Estimated by a model fitted to DFT

Formula & Symmetry & Case & Method & Result \\
\hline
low quartz (SiO2) & - & substitutional C on the Si site paired with a single Cu atom replacing Si at nearest-neighbour distance & ML-predicted HSE06 & pair binding energy at total charge 0 1.36 eV \\
monoclinic HfO2 & P21/c & P_O substitutional defect adjacent to the Li interstitial & surrogate HSE06 & neutral binding energy 3.61 eV \\